Values estimated by a neural network:

Crystal, Space group, Functional, Effective hole mass parallel to the ab plane [m0]
tetragonal F₈Mg₂NaYb, #97, ML-r²SCAN, 39